MnSb3(VO4)6 (space group P1) / ML-r²SCAN+U / modulus of rigidity: 31.0 GPa